Approximate values from a learned model for real and hypothetical materials.

Th2Cu2Ni (space group Cmmm) / ML-r²SCAN / bulk elastic modulus: 98 GPa
Ca3Co3Ni5O16 (space group P63/mmc) / ML-r²SCAN / bulk elastic modulus: 152 GPa
TaNi2Te3 (space group P2_1/m) / ML-r²SCAN / bulk elastic modulus: 27.5 GPa
Ir6Ru7Ga (space group P3m1) / ML-r²SCAN / bulk elastic modulus: 337 GPa
Cu7Al3 (space group C2/m) / ML-r²SCAN / bulk elastic modulus: 150 GPa
Mg15Si (space group P-6m2) / ML-r²SCAN / bulk elastic modulus: 42.5 GPa
Ba8Mg4Zn3In9Co16 (space group P3m1) / ML-r²SCAN / bulk elastic modulus: 43.2 GPa
Zr8Fe3Sb4Ru9 (space group Cmmm) / ML-r²SCAN / bulk elastic modulus: 185 GPa